Estimated by a model fitted to DFT

Within estimated HSE06, the (Cr_i + Sr_Hf) complex in monoclinic hafnium dioxide in No. 14 is found to have a binding energy of the complex for (Sr_Hf-Cr_i)• from Sr_Hf′′ + Cr_i••• (> 0 is attractive) of 1.94 eV.